# Neural-network predictions for real and hypothetical materials (not simulated directly)

Calculations on PtAs2 (platinum arsenide) [R-3m] with ML-r²SCAN+rVV10 yield a shear modulus of 50 GPa.
With ML-r²SCAN+rVV10 with HSE06 band edges, we obtain for a Cu2HgSiS4(010)/Sr2SnS4(010) heterostructure a valence offset (film less substrate) of 0.4 eV.
With ML-hybrid DFT (HSE06), we obtain for NiBa3Ge8Te12 [P1] a predicted band gap of 0.8 eV.
With ML-r²SCAN+rVV10, we obtain for Ge2Sb2Te5(0001) covered by CoAl(110) (remark: this method failed a lab check) a work of separation of 1.2 J/m².
With ML-r²SCAN+rVV10, we obtain for non-crystalline MgLaOx (Mg:La = 57:43) (remark: a learned potential made the glass) a Young's modulus of 94 GPa.
With ML-DFT (r2SCAN), we obtain for intermetallic Pt10Zn7Ga3(001) [Pmm2] a surface energy of 1.3 J/m2.
Calculations on SrO(001) covered by Ni(111) with ML-r²SCAN+rVV10 with HSE06 band edges yield an electron barrier of 2.4 eV.
With ML-r²SCAN+rVV10, we obtain for Gd2NI3 [P-1] a mean electron effective mass of 6 m_e.